Surrogate-model predictions

Crystal  Method  Work of separation [J m⁻²]
hexagonal close-packed Os(101̄0) grown on rhombohedral Y₂C(101̄4)  ML-r²SCAN+rVV10  3.45